Calculated results with some random noise added

Task: estimate the approximate HSE06 result for Y_Sc + V_Sc complex with charge -3 in Sc2O3 (Ia-3) (bixbyite).
Answer: kinetic barrier to long-range diffusion (along [1 1 -1]) 2.64 eV